Estimates for ideal, clean interfaces

formula & theory & remark & work of separation [J/m²] \\
\hline
bcc molybdenum(110)/cubic cobalt aluminide (110) & ML-estimated r2SCAN+rVV10 & - & 4.8 \\
orthorhombic niobium monoboride (010)/cubic hafnium nitride (100) & ML-estimated r2SCAN+rVV10 & - & 5.5 \\
cubic gallium antimonide (110)/tetragonal cadmium tin arsenide (101) & ML-estimated r2SCAN+rVV10 & - & 0.7 \\
tetragonal PdHg(110)/tetragonal bismuth oxyselenide (101) & ML-estimated r2SCAN+rVV10 & this method failed a lab check: work of separation & 0.7 \\
cubic Mo3Ge(110)/silica(110) (I-42d) & ML-estimated r2SCAN+rVV10 & this method failed a lab check: work of separation & 2.3 \\
Pm-3m TbZn(100) on Fm-3m PbSe(100) & ML-estimated r2SCAN+rVV10 & this method failed a lab check: work of separation & 2.1 \\
monoclinic lanthanum tantalate (001)/tetragonal nickel fluoride (100) & ML-estimated r2SCAN+rVV10 & - & 1.3 \\
Cmcm Zr3AlN(010) on C2/m NbAs2(001) & ML-estimated r2SCAN+rVV10 & - & 5.3 \\